Surrogate-model predictions for real and hypothetical materials (not simulated directly).

ML-r²SCAN with HSE06 band edges predicts that lithium replacing beryllium in Zn3BeO4 (space group Pmn21) (defect formation energy minimized over growth conditions) (remark: further charges may be stable) has a formation energy with the Fermi level at midgap of 0.67 eV.
ML-r²SCAN+rVV10 with HSE06 band edges gives chlorine replacing sulfur in CdIn2Se2S2 (space group P1) (defect formation energy minimized over growth conditions) (remark: further charges may be stable) a formation energy with the Fermi level at midgap of 0.23 eV.
ML-r²SCAN+rVV10 with HSE06 band edges predicts that calcium replacing silicon in SiSeS (space group C2/m) (defect formation energy minimized over growth conditions) (remark: further charges may be stable) has a formation energy with the Fermi level at midgap of 2.63 eV.
an ML model of the study of a defect (r²SCAN, against HSE06's band edges) predicts that hydrogen at an interstitial site in Cu2MoO4 (space group Fddd) (remark: further charges may be stable) has a defect formation energy for a midgap Fermi level, minimized over the allowed atomic chemical potentials of 1.43 eV.
ML-r²SCAN with HSE06 band edges predicts that a vacant aluminum site in BaAl4S7 (space group Pmn21) (defect formation energy minimized over growth conditions) (remark: further charges may be stable) has a formation energy with the Fermi level at midgap of 1.21 eV.
ML-r²SCAN with HSE06 band edges gives terbium replacing copper in TlCuO (space group I4/mmm) (defect formation energy minimized over growth conditions) (remark: further charges may be stable) a formation energy with the Fermi level at midgap of 3.58 eV.
an ML model of the study of a defect (r²SCAN, against HSE06's band edges) gives interstitial B in CoAs3 (space group Im-3) (remark: further charges may be stable) a defect formation energy for a midgap Fermi level, minimized over the allowed atomic chemical potentials of 3.64 eV.
an ML model of the study of a defect (r²SCAN+rVV10, against HSE06's band edges) predicts that boron at an interstitial site in Mg2Sc3TiS8 (space group R-3m) (remark: further charges may be stable) has a defect formation energy for a midgap Fermi level, minimized over the allowed atomic chemical potentials of 2.41 eV.
ML-r²SCAN with HSE06 band edges predicts that a vacant silicon site in AuSi3P2 (space group P1) (defect formation energy minimized over growth conditions) (remark: further charges may be stable) has a formation energy with the Fermi level at midgap of 1.95 eV.
an ML model of the study of a defect (r²SCAN+rVV10, against HSE06's band edges, with one trapped carrier's self-interaction removed) gives Sb on S's site in Cd3MgS4 (space group P-43m) (remark: further charges may be stable) a defect formation energy for a midgap Fermi level, minimized over the allowed atomic chemical potentials of 1.80 eV.
ML-r²SCAN with HSE06 band edges predicts that interstitial selenium in InSe2 (space group Cc) (defect formation energy minimized over growth conditions) (remark: further charges may be stable) has a formation energy with the Fermi level at midgap of 0.85 eV.
ML-r²SCAN with HSE06 band edges predicts that germanium replacing aluminum in AlF3 (aluminum fluoride) (space group P4/nmm) (defect formation energy minimized over growth conditions) (remark: further charges may be stable) has a formation energy with the Fermi level at midgap of 0.83 eV.
an ML model of the study of a defect (r²SCAN, against HSE06's band edges) predicts that magnesium at an interstitial site in Al7BN8 (space group Cm) (remark: further charges may be stable) has a defect formation energy for a midgap Fermi level, minimized over the allowed atomic chemical potentials of 2.04 eV.
ML-r²SCAN+rVV10 with HSE06 band edges predicts that interstitial S in Lu2Se2S (space group Immm) (in the growth that favours it most) (remark: further charges may be stable) has a formation energy with the Fermi level at midgap of 0.97 eV.
ML-r²SCAN with HSE06 band edges predicts that a vacant niobium site in Ba3Nb2O8 (space group R-3) (defect formation energy minimized over growth conditions) (remark: further charges may be stable) has a formation energy with the Fermi level at midgap of 3.21 eV.
ML-r²SCAN+rVV10 with HSE06 band edges gives iodine replacing selenium in ordered Sb2Se0.75S2.25 (space group P-1) (defect formation energy minimized over growth conditions) (remark: further charges may be stable) a formation energy with the Fermi level at midgap of 0.71 eV.